Estimates, from a fitted model

Columns: ML-estimated volume per atom [Å³]; ML-estimated maximum zone-centre phonon frequency [cm⁻¹]
BCuTeF: 17.77 970
(CO3NO3)2WBr6: 18.76 2200
Ba$_2$NaCs$_3$O$_5$: 23.0 550
Si₈AuNbO₁₈: 14.08 1300
KMn2O4: 12.95 720
RbCdCl$_4$: 29.8 300
Cs$_2$AgAuBr$_6$: 34.3 220
Ti$_4$As$_3$: 16.37 350
Pr4As3Zn2BrO15: 14.35 860
Sr0.9Fe0.1O: 16.77 420
H2OSb: 14.00 2600
YOBr (yttrium oxybromide): 20.2 530
SInCl$_7$: 28.2 480
NbP$_2$ (niobium diphosphide): 15.59 450
Ag$_4$P$_2$O$_7$ (C2/c, monoclinic): 13.36 1100
MnSbO$_2$Br: 18.79 570
B0.1C0.9: 6.60 1600
Ca$_2$BiDyO$_6$: 13.79 660
Ca$_3$Fe$_2$O$_6$: 12.43 670
HoIn$_{0.2}$Sc$_{0.8}$O$_3$: 12.46 680
Ba3AsLi: 42.9 220
Na$_{12}$Ti$_3$V$_4$GeS$_{20}$: 20.2 440
V$_3$GeP$_5$O$_{19}$: 12.11 1200
Ag$_2$H$_{12}$C$_6$N$_3$I: 11.45 3300